Estimates, from a fitted model

# ML-estimated Debye temperature [kelvin]; ML-estimated volume per atom [Å³]; ML-estimated volume modulus [GPa]; ML-estimated hardness [GPa]; ML-estimated total thermal conductivity [W/(m K)]
Mo<sub>5</sub>Si<sub>1.68</sub>P<sub>1.32</sub> is 408 14.16 247 12.2 13.8
ZrOs<sub>0.08</sub>W<sub>1.92</sub>Se<sub>8</sub> is 165 26.5 24.4 2.05 1.38
Ca0.3Sr0.7Pd3P is 232 17.46 111 4.53 15.7
CdPd<sub>4</sub>Ce is 246 17.76 130 4.24 8.8
K<sub>2</sub>Te<sub>3</sub>O<sub>10</sub> is 352 14.84 90 4.43 3.79
LaSb<sub>12</sub>POs<sub>4</sub>Rh<sub>2</sub> is 268 21.9 116 6.1 2.20
LuB<sub>4</sub>Rh is 575 9.87 223 19.7 20.9
LuRhAs is 239 17.72 134 6.2 6.7
CdCs<sub>2</sub>Sb<sub>4</sub>S<sub>8</sub> is 170 28.6 21.5 0.82 0.62
Nb<sub>20.4</sub>Cu<sub>1.14</sub>Ru<sub>4.56</sub>Ge<sub>3.9</sub> is 389 16.64 215 9.7 11.6
IrGdGe is 275 18.88 138 5.6 4.79
Ga<sub>3</sub>Pt<sub>5</sub>Si<sub>2</sub> is 262 14.95 186 6.0 13.1
Bi<sub>7</sub>Au<sub>3</sub>Pr is 135 27.4 64 1.74 9.1
CuMo<sub>6</sub>S<sub>8</sub> is 303 17.39 99 4.84 2.89
Tl(InSe)2 is 150 27.9 28.1 1.24 1.47
Zn<sub>2</sub>As is 257 19.16 63 2.54 8.8